Estimated by a model fitted to DFT

At the ML-estimated HSE06 level, a nearest-neighbor pair of Ge substituting for Zr and C at a Zr site in monoclinic ZrO2 (space group P21/c) shows a binding energy evaluated at the conduction band's bottom of -0.37 eV.
At the estimated HSE06 level, the Ge_Zn-Hf_In pair in InGaZnO4 (space group P2/m) (an ordered alloy) shows a binding energy of the neutral pair of -0.46 eV.
According to ML-predicted HSE06, the Sr_Hf-N_i complex in HfSiO4 (space group I41/amd) has a binding energy of the complex formed via Sr_Hf(-2) + N_i(+2) → Sr_Hf–N_i(0) of 2.44 eV.
According to estimated HSE06, a complex of a Be_Si substitution and a Cu interstitial in α-quartz SiO2 has a fixed-charge binding energy (q = -3) of -0.51 eV.
According to surrogate DFT-HSE06, vanadium at an interstitial site complexed with titanium incorporated on the hafnium sublattice in baddeleyite-type HfO2 has a binding energy (positive if they attract) (Ti_Hf(0) + vanadium_i(+2) → Ti_Hf–vanadium_i(+2)) of 0.43 eV.
According to ML-predicted HSE06, the Ta_Al-V_N pair in wurtzite AlN has a binding energy (positive if they attract) (Ta_Al(0) + v_N(0) → Ta_Al–v_N(0)) of 3.06 eV.
According to ML-predicted HSE06, a complex of a single Cl atom replacing O and interstitial Fe at nearest-neighbour separation in rutile SnO2 has a binding energy of the +2 complex of -0.41 eV.
According to ML-estimated HSE06, a complex of C at a site normally held by Al and a single Cu interstitial at nearest-neighbour separation in α-Al2O3 has a binding energy, neutral complex from neutral partners of 5.49 eV.
At the surrogate HSE06 level, B occupying one Mo site and O at a site normally held by S on neighbouring sites in molybdenite (MoS2) (space group P63/mmc) shows a binding energy of the complex formed via B_Mo(-1) + O_S(0) → B_Mo–O_S(-1) of 0.19 eV.
According to ML-predicted HSE06, the K interstitial adjacent to substitutional Si on the Ga site in wurtzite GaN has a binding energy (positive if they attract) (between neutral defects) of -0.46 eV.
According to ML-predicted HSE06, the Ag_In-Lu_Ga complex in CuAu-type InGaAs2 (an ordered alloy) has a complex binding energy, Ag_In(0) + Lu_Ga(0) → Ag_In–Lu_Ga(0) of 0.1 eV.
According to estimated HSE06, Ag on C's site next to Be on C's site in C (space group Fd-3m) has a binding energy (attraction positive) for Ag_C(+1) + Be_C(0) → Ag_C–Be_C(+1) of 6.63 eV.